# Predictions of a model fitted to DFT for possibly hypothetical materials

[ML-RPBE] CuAlO₂ (copper(I) aluminate) (R-3m), (10-17) face: adsorption energy of CH3 by RPBE = 1.43 eV